Machine-learning estimates, not calculations

monoclinic hafnium oxide (P2₁/c), beryllium–tellurium complex (Be(Hf)–Te(O)) | ML-HSE06 | pair binding energy (> 0 is attractive) for Be(Hf)⁻² + Te(O)⁺² ⇌ (Be(Hf)-Te(O))⁰: 3.68 eV
wurtzite gallium nitride, carbon–hafnium complex (C(Ga)–Hf(Ga)) | estimated HSE06 | pair binding energy (> 0 is attractive) for EF = Ev + Eg/2: 0.04 eV
wurtzite AlN (P63mc), As on N's site next to B on Al's site | estimated HSE06 | pair binding energy (> 0 is attractive) for n-type limit, EF = Ec: 1.19 eV
c-silicon, barium–tin complex (Ba(Si)–Sn(Si)) | ML-HSE06 | pair binding energy (> 0 is attractive) for Ba(Si)⁰ + Sn(Si)⁰ ⇌ (Ba(Si)-Sn(Si))⁰: 0.47 eV
β-gallium oxide (C2/m), nickel–yttrium complex (Ni(Ga)–Y(Ga)) | ML-predicted HSE06 | pair binding energy (> 0 is attractive) for Ni(Ga)⁺¹ + Y(Ga)⁰ ⇌ (Ni(Ga)-Y(Ga))⁺¹: 0.09 eV
4H-SiC (P63mc), B on Si's site next to Mg on Si's site | ML-HSE06 | pair binding energy (> 0 is attractive) for B(Si)⁻¹ + Mg(Si)⁻¹ ⇌ (B(Si)-Mg(Si))⁻²: -0.02 eV
BN (F-43m), Be on B's site next to W on B's site | estimated HSE06 | pair binding energy (> 0 is attractive) for Be(B)⁻¹ + W(B)⁺² ⇌ (Be(B)-W(B))⁺¹: 1.45 eV
monoclinic zirconia, barium–rhenium complex (Ba(Zr)–Re(Zr)) | surrogate HSE06 | pair binding energy (> 0 is attractive) for Ba(Zr)⁻² + Re(Zr)⁺³ ⇌ (Ba(Zr)-Re(Zr))⁺¹: 1.58 eV
quartz (silica) (P3₂21), phosphorus–sulfur complex (P(Si)–S(O)) | surrogate HSE06 | pair binding energy (> 0 is attractive) for P(Si)⁻¹ + S(O)⁰ ⇌ (P(Si)-S(O))⁻¹: 1.2 eV
alpha-alumina, silver–carbon complex (Ag(Al)–C(O)) | estimated HSE06 | pair binding energy (> 0 is attractive) for EF = Ev + Eg/2: 0.6 eV
HfZrO4 (Pc), Ge on Hf's site next to Y on Hf's site, an ordered alloy | ML-estimated HSE06 | pair binding energy (> 0 is attractive) for EF = Ev + Eg/2: 0.19 eV
zinc-blende indium phosphide, boron–cadmium complex (B(In)–Cd(In)) | ML-estimated HSE06 | pair binding energy (> 0 is attractive) for neutral defects: 0.04 eV